However they are worded, all statements below give machine-learned estimates of the named method's results, not calculations or measurements. Some random noise has been added.

With ML-predicted r2SCAN+rVV10, the relaxed separation energy per unit area for a layer of Ag(111) on a substrate of Pd2Si(11-21) (Fe2P structure) with nitrogen at a dose of 7.5e14 cm^-2 sandwiched between them (remark: this method has passed no lab check, and failed one on pairs that react) is 1.2 J m⁻².
For the relaxed separation work of the Ru(0001)/HfO2(001) (baddeleyite structure) boundary decorated with 1/3 ML of chlorine (remark: not checked against measurements), ML-predicted r2SCAN yields 0.06 J m⁻².
Modelling B-terminated VB2(0001) (aluminium diboride structure) coated with Al(111), with nitrogen at 0.89 monolayer coverage at the boundary (remark: not checked against measurements) with ML-predicted r2SCAN, one finds that the relaxed separation work (lower of the values for leaving the impurity on the film or on the substrate) is 1.0 J m⁻².
The ML-predicted r2SCAN+rVV10 prediction for the relaxed work of separation (impurity left on the energetically preferred surface) of Pd(111) in contact with MgAl2O4(001) (spinel structure) across an interface containing 5.4e14 sulfur atoms per square centimetre (remark: this method failed a lab check: a work of adhesion's change between two substrates) is 0.64 J m⁻².
Based on ML-predicted r2SCAN+rVV10, the impurity-modified work of separation for RuAl(110) on NbB(111) (CrB structure) with 8.1e14 oxygen atoms per square centimetre trapped beneath the film (remark: this method has passed no lab check, and failed one on pairs that react) is estimated at 2.0 J m⁻².
The ML-predicted r2SCAN result for the work of separation of TiN(001) bonded to VB(111) (CrB structure) with 5.7e14 atoms/cm² of nitrogen in between (remark: not checked against measurements) is 0.8 J m⁻².
For Cr(110) in contact with Na2O(111) (antifluorite structure) across an interface containing oxygen at an areal density of 6.7 nm^-2 (remark: this method failed a lab check: a work of adhesion's change between two substrates), the relaxed interfacial work of separation expected from ML-predicted r2SCAN+rVV10 is 0.6 J m⁻².
At the ML-predicted r2SCAN level, the relaxed work of adhesion for Nb(110) in contact with N-terminated Ta2N(-12-11) (ε-Fe2N structure) across an interface containing 0.62 ML of titanium (remark: not checked against measurements) is 3.3 J m⁻².
